ML-r2SCAN+rVV10 gives Sr(111) on W-ended WC(0001) (tungsten carbide structure) (remark: this method failed a lab check) a reversible work per unit area to separate the interface into two free surfaces of 1.96 J/m^2.

ML-r2SCAN meta-GGA gives CCrSr in P4/nmm a ρ(300 K) of 29.5 micro-ohm cm.